Values estimated by a neural network for real and hypothetical materials:

Calculations on a neutral O vacancy (V$_{\mathrm{O}}$) in O$_{6}$Ra$_{5}$Tm in C2/m (O-rich) with ML-r²SCAN+rVV10 yield an energy of formation of 6.48 eV.
With ML-r²SCAN+rVV10, we obtain for a neutral O vacancy (V$_{\mathrm{O}}$) in Hf$_{3}$O$_{8}$Si in I$\bar{4}$2m (O-rich) an energy of formation of 6.38 eV.